Output of a DFT surrogate for materials that may not exist (not first-principles results):

ML-r²SCAN+U gives Al1 Cr1 O4 Zn1 (Imma, orthorhombic) an E-modulus of 250 GPa.